Surrogate-model predictions

compound; symmetry; system; functional; remark; result
cubic diamond (carbon); -; S at a substitutional site neighboring Y at a substitutional site; ML-predicted HSE; shallow levels aren't counted; (1+/2+) double donor level above the valence band 0.34 eV
wurtzite AlN; P63mc; Ca on Al's site next to Mn on Al's site; surrogate HSE; shallow levels aren't counted; acceptor ionization energy (1−/0) 1.86 eV